SrPt$_{2}$SnSb in P2$_{1}$/m was studied in ML-r²SCAN, where its ρ$_{0λ}$ along the best axis equals 13.2 ×10⁻¹⁶ Ω m².

Within ML-r²SCAN, Sr$_{4}$MgZn$_{3}$ in Pmm2 is found to have a ρ$_{0λ}$ along the best axis of 12.6 ×10⁻¹⁶ Ω m².

La$_{9}$Ce$_{3}$Y$_{3}$Fe in P2 was studied in ML-r²SCAN, where its ρ$_{0λ}$ along the best axis equals 31.6 ×10⁻¹⁶ Ω m².

Within ML-r²SCAN, Ba2MgPt3 in Cm is found to have a ρ$_{0λ}$ along the best axis of 22.6 ×10⁻¹⁶ Ω m².

Within ML-r²SCAN, SrY8Cu18Rh2 in Pmm2 is found to have a ρ$_{0λ}$ along the best axis of 12.8 ×10⁻¹⁶ Ω m².

Within ML-r²SCAN, HoVGa$_{4}$ in Pbam is found to have a ρ$_{0λ}$ along the best axis of 32.1 ×10⁻¹⁶ Ω m².

Hf2TiNiGa3As4 in Pm was studied in ML-r²SCAN, where its ρ$_{0λ}$ along the best axis equals 20.4 ×10⁻¹⁶ Ω m².

CaScPdRu$_{2}$ in Cmce was studied in ML-r²SCAN, where its ρ$_{0λ}$ along the best axis equals 9.1 ×10⁻¹⁶ Ω m².

Sc$_{7}$Sn$_{3}$ in C2/m was studied in ML-r²SCAN, where its ρ$_{0λ}$ along the best axis equals 26.7 ×10⁻¹⁶ Ω m².

Within ML-r²SCAN, Pd$_{4}$Ta$_{2}$Ag$_{5}$ in P2/m is found to have a ρ$_{0λ}$ along the best axis of 13.2 ×10⁻¹⁶ Ω m².

Within ML-r²SCAN, Se$_{5}$Ag$_{2}$In in I4/mcm is found to have a ρ$_{0λ}$ along the best axis of 25.4 ×10⁻¹⁶ Ω m².

Sr$_{2}$Zn$_{10}$Ag$_{6}$Pt$_{5}$ in Fmmm was studied in ML-r²SCAN, where its ρ$_{0λ}$ along the best axis equals 13.8 ×10⁻¹⁶ Ω m².

Within ML-r²SCAN, Ti$_{2}$Ir$_{2}$Cu$_{2}$GaAl in P$\bar{4}$m2 is found to have a ρ$_{0λ}$ along the best axis of 11.8 ×10⁻¹⁶ Ω m².

Within ML-r²SCAN, Ir$_{2}$Zn$_{3}$ in Fdd2 is found to have a ρ$_{0λ}$ along the best axis of 16.3 ×10⁻¹⁶ Ω m².

Within ML-r²SCAN, Ni$_{10}$Sb$_{2}$PdAu in P1 is found to have a ρ$_{0λ}$ along the best axis of 12.8 ×10⁻¹⁶ Ω m².

Within ML-r²SCAN+rVV10, Ca$_{5}$Bi$_{2}$Sb$_{2}$ in Cmce is found to have a ρ$_{0λ}$ along the best axis of 55.6 ×10⁻¹⁶ Ω m².